Surrogate-model predictions

Formula & Theory & Remark & Work of separation [J/m²] \\
\hline
CoAl(110) in contact with B-ended W$_{2}$B(001) (CuAl2 type) & ML-r2SCAN+rVV10 & this method has passed no lab check, and failed one on pairs that react & 4.27 \\
Pm-3m CsPbCl3(110) on Pm-3m KHgF3(110) & ML-r2SCAN+rVV10 & - & 0.53 \\
ThS$_{2}$(001) (Pnma)/K$_{2}$Se$_{3}$(110) (Cmc2$_{1}$) & ML-r2SCAN+rVV10 & - & 0.83 \\
Pm-3m NbRh3(111) on I-42m V3S(101) & ML-r2SCAN+rVV10 & - & 4.12 \\
Ru$_{5}$Si$_{3}$(100) (Pbam)/ZrO$_{2}$(001) (P4$_{2}$/nmc) & ML-r2SCAN+rVV10 & this method failed a lab check: work of separation & 1.62 \\
RbTbS$_{2}$(10$\bar{1}$4) (R$\bar{3}$m)/PbS(110) (Fm$\bar{3}$m) & ML-r2SCAN+rVV10 & - & 0.52 \\
PdCoO$_{2}$(0001) (R$\bar{3}$m)/CaPtF$_{6}$(11$\bar{2}$0) (R$\bar{3}$) & ML-r2SCAN+rVV10 & this method failed a lab check: work of separation & 1.49 \\
Co$_{2}$MnGe(110) (Fm$\bar{3}$m)/NaBr(100) (Fm$\bar{3}$m) & ML-r2SCAN+rVV10 & this method failed a lab check: work of separation & 0.56 \\
Immm V3B4(001) on R-3m HgIn(10-14) & ML-r2SCAN+rVV10 & - & 2.7 \\
R-3 Pd20Te7(11-20) on I4/mmm Pt2Si(101) & ML-r2SCAN+rVV10 & - & 2.44 \\
P42/mnm MoO2(001) on Fm-3m Pt(100) & ML-r2SCAN+rVV10 & - & 2.17 \\
Pd(110) (Fm$\bar{3}$m)/MoP$_{2}$(111) (Cmc2$_{1}$) & ML-r2SCAN+rVV10 & - & 3.65 \\
Rh(111) on TiSi(001) (FeB structure) & ML-r2SCAN+rVV10 & this method has passed no lab check, and failed one on pairs that react & 4.47 \\
YPt$_{3}$(111) (Pm$\bar{3}$m)/MgPd(111) (Pm$\bar{3}$m) & ML-r2SCAN+rVV10 & - & 2.84 \\
PtIn$_{2}$(110) (Fm$\bar{3}$m)/Sm(0001) (P6$_{3}$/mmc) & ML-r2SCAN+rVV10 & - & 2.5 \\
Ag(111) (Fm$\bar{3}$m)/YbHg(111) (Pm$\bar{3}$m) & ML-r2SCAN+rVV10 & - & 1.89 \\
P63/mmc Mg(0001) on P4/nmm SrHBr(001) & ML-r2SCAN+rVV10 & this method failed a lab check: work of separation & 0.18 \\
W$_{5}$Si$_{3}$(100) (I4/mcm)/Mo$_{3}$Ga(100) (Pm$\bar{3}$n) & ML-r2SCAN+rVV10 & - & 4.14 \\
YPt$_{3}$(110) (Pm$\bar{3}$m)/KN$_{3}$(112) (I4/mcm) & ML-r2SCAN+rVV10 & this method failed a lab check: work of separation & 1.07 \\
In(110) (I4/mmm)/Rb$_{2}$TeCl$_{6}$(100) (Fm$\bar{3}$m) & ML-r2SCAN+rVV10 & this method failed a lab check: work of separation & 0.19 \\
YAg(110) (Pm$\bar{3}$m)/Pd$_{5}$B$_{2}$(100) (C2/c) & ML-r2SCAN+rVV10 & - & 3.61 \\
PtSb(10$\bar{1}$0) (P6$_{3}$/mmc)/Hf$_{3}$Al$_{3}$C$_{5}$(0001) (P6$_{3}$/mmc) & ML-r2SCAN+rVV10 & - & 2.27 \\
Ta$_{2}$C(10$\bar{1}$0) (P$\bar{3}$m1)/Co(0001) (P6$_{3}$/mmc) & ML-r2SCAN+rVV10 & - & 5.2 \\
ZrTe$_{2}$(0001) (P$\bar{3}$m1)/ZrSiS(001) (P4/nmm) & ML-r2SCAN+rVV10 & - & 0.35 \\